A fitted model's guesses for known or invented materials (not first-principles results):

compound	space group	system	functional	remark	IP [eV]
LiAl(AsO4)F(100) surface	P21/c, #14	-	ML-r²SCAN+rVV10	-	8.39
Y6SeO12(0001) surface	R-3, #148	-	ML-r²SCAN	-	6.24
xenotime terbium phosphate(101) surface	-	-	ML-r²SCAN	4f levels left out	5.73
TmLiTe2(10-11) surface	P-3m1, #164	-	ML-r²SCAN+rVV10	4f levels left out	4.98
B3AsO6(02-21) surface	R3, #146	-	ML-r²SCAN	-	7.39
Ba2SrTeO6(111) surface	Fm-3m, #225	-	ML-r²SCAN	-	3.09
SrHgZn2O4(110) surface	I-42m, #121	-	ML-r²SCAN	-	5.01
LuSi4Bi3O14(10-14) surface	R-3m, #166	-	ML-r²SCAN	-	6.01
Ba3Sc2P4(112) surface	I41/acd, #142	-	ML-r²SCAN	-	2.80
Ac4O5Se(01-12) surface	P-3m1, #164	-	ML-r²SCAN+rVV10	-	4.05
Be4Co2Se5S	P-4m2	(116) surface	ML-r²SCAN	-	5.75
RbMoSbO5(120) surface	P21/c, #14	-	ML-r²SCAN+rVV10	-	6.06
Na2Cr2HfS6	C2/m	(201) surface	ML-r²SCAN	-	5.14
K3Mg2H7	I4/mmm	(100) surface	ML-PBEsol	-	4.07
FrPH2(010) surface	Pmmn, #59	-	ML-r²SCAN	-	3.73
Mn2Si2O7(010) surface	C2/m, #12	-	ML-r²SCAN+U+rVV10	-	6.68
ordered Na0.5Li0.5C(010) surface	Pmmn, #59	-	ML-r²SCAN	-	4.87
AgGe2Br5(100) surface	C2/m, #12	-	ML-r²SCAN+rVV10	-	6.18
BPF6(11-20) surface	P3, #143	-	ML-r²SCAN+rVV10	-	8.19
Ta7VO20(015) surface	Immm, #71	-	ML-r²SCAN	-	6.93
CaMg2Sb2(10-11) surface	P-3m1, #164	-	ML-r²SCAN+rVV10	-	4.04
Sr4V3Zn2Re3O24	P2	(101) surface	ML-r²SCAN	-	6.92
Ag2CdSiTe4(001) surface	I-42m, #121	-	ML-r²SCAN	-	4.98
InF (indium monofluoride)	Cmcm, #63	(010) surface plane	ML-r²SCAN+rVV10	-	4.34